Neural-network predictions

Within ML-DFT (r2SCAN), Hf in Cu at 900 K is found to have a free energy of solute segregation to grain boundaries of -0.8 eV.
Within ML-DFT (PBEsol), rhombohedral intermetallic Ta6W(14-50) surface (R-3, rhombohedral) is found to have a work function φ of 4.9 eV.
WB3 (R-3m) was studied in ML-DFT (PBEsol), where its bulk elastic modulus equals 303 GPa.
a Mg (10-11) contact on CaTe (100) was studied in ML-r2SCAN+rVV10 with HSE06 band edges (remark: this method failed a lab check), where its n-type SBH equals 0.5 eV.
amorphous 48ZrO2·39GeO2·13WO3 was studied in ML-r2SCAN with HSE06's shift (remark: a learned potential made the glass; this method failed a lab check), where its predicted Tauc bandgap Eg equals 4.6 eV.
Within ML-r2SCAN+U and HSE06, orthorhombic Ni3(SbO4)2 (Cmce, orthorhombic) is found to have an ion-clamped dielectric constant of 4.0.
Within ML-DFT (PBEsol), hexagonal molybdenum osmium nitride Mo2Os2N(30-31) surface (P-6m2, hexagonal) is found to have a work function φ of 4.7 eV.
Within ML-r2SCAN+rVV10, 2L-V2Te3 (remark: this method failed a lab check) is found to have an energy per unit area required to separate the layers of 0.34 J m-2.
LaScAl10 (Pmmm) was studied in ML-DFT (r2SCAN), where its predicted energy gap equals 0.0 eV.
An interstitial lithium atom (Li_i) in orthorhombic Si (Cmcm, orthorhombic) was studied in ML-DD-RSH-CAM (remark: further charges may be stable), where its transition level ε(+1/0) measured from the VBM equals 1.1 eV.
Within ML-r2SCAN+U, triclinic copper titanium oxide Cu9Ti3O16 (P-1, triclinic) is found to have a rigidity modulus of 50 GPa.
the a-Ti0.8Ga0.2O1.9–1L-MoS2 interface was studied in ML-r2SCAN with hybrid band edges (remark: a learned potential made the glass; this method failed a lab check), where its conduction band lineup (Ti0.8Ga0.2O1.9 measured from MoS2) equals 0.6 eV.
trigonal bismuth aluminum tantalum oxide BiAlTaO6 (P312, trigonal) was studied in ML-DFT (r2SCAN), where its predicted energy gap equals 0.0 eV.
Rh(001) on C-ended MoC(0001) (tungsten carbide structure) was studied in ML-r2SCAN+rVV10 (remark: this method failed a lab check), where its reversible work per unit area to separate the interface into two free surfaces equals 6.3 J m-2.
tetragonal intermetallic Ca13Rh2(001) surface (P-421m, tetragonal) was studied in ML-DFT (r2SCAN), where its r²SCAN ΔE_ads(H) equals -0.8 eV.
the a-Ca0.6Mg0.4O1.2Ho0.13–Ga2AsP interface was studied in ML-r2SCAN with hybrid band edges (remark: a learned potential made the glass; this method failed a lab check; 4f levels left out), where its conduction band lineup (Ca0.6Mg0.4O1.2Ho0.13 measured from Ga2AsP) equals 1.1 eV.
hexagonal intermetallic AlBa3(30-31) surface (P63/mmc, hexagonal) was studied in ML-DFT (r2SCAN), where its work function φ equals 2.3 eV.
monoclinic Sn2(BF4)F3(100) surface (P21/c, monoclinic) (from the bulk band edges) was studied in ML-hybrid DFT (HSE06), where its valence band maximum below the vacuum level equals 7.6 eV.
Within an ML model of the study of adsorption in HSE06 (starting from r2SCAN+rVV10's structures), the (10-2) surface of Sr8SbAs3N12 (P21/c) is found to have a ΔE_S* (HSE06) of -1.2 eV.
Pm-3n Mo3Si(111) on I-42d SiO2(101) was studied in ML-r2SCAN+rVV10 with HSE06 band edges (remark: this method failed a lab check), where its n-type SBH equals 2.9 eV.
amorphous Si38Ta29Y24Al9 oxide was studied in an ML model of a learned potential, where its density (d) equals 4.7 g/cm³.
monoclinic intermetallic Sc3AgAl (P2/m, monoclinic) was studied in ML-DFT (r2SCAN), where its bulk elastic modulus equals 75 GPa.
CuZn(WO3)2 (P21/c) was studied in ML-DFT (r2SCAN), where its electron effective mass equals 4 m0.
Antisite cadmium on the lead sublattice (Cd_Pb) in monoclinic rubidium lead cadmium fluoride Rb2PbCdF6 (C2, monoclinic) was studied in ML-r2SCAN with HSE06 band edges (remark: further charges may be stable), where its transition level ε(0/-1) measured from the VBM equals 4.4 eV.
Within ML-DFT (r2SCAN), Ta with Cl in solid solution (600 K) is found to have a free energy of solute segregation to grain boundaries of -1.9 eV.
Within ML-r2SCAN+rVV10, trigonal BTe (P-3m1, trigonal) is found to have an effective mass (holes) of 0.4 m0.
monoclinic potassium indium fluoride K3InF6(100) surface (P21/c, monoclinic) was studied in ML-DFT (r2SCAN), where its valence band maximum below the vacuum level equals 7.1 eV.
Within ML-DFT (r2SCAN), monoclinic AgY2S3F (C2, monoclinic) is found to have an effective mass (holes) of 0.9 m0.
Within ML-r2SCAN with HSE06 band edges, NiZn on ZnS(001) (remark: this method failed a lab check) is found to have an n-type SBH of 1.3 eV.
Within ML-r2SCAN+rVV10, trigonal Be4As2Se(11-20) surface (P3m1, trigonal) is found to have a valence band maximum below the vacuum level of 5.1 eV.
A neutral vacancy on the calcium sublattice (V_Ca) in trigonal barium calcium phosphide BaCa2P2 (P-3m1, trigonal) (Ca-rich growth conditions) was studied in ML-DFT (r2SCAN), where its formation enthalpy equals 4.8 eV.
Zr on Sc's site in YScSe3 (C2/m) was studied in ML-r2SCAN+rVV10 with HSE06 band edges (remark: further charges may be stable), where its transition level ε(+1/0) measured from the VBM equals 1.3 eV.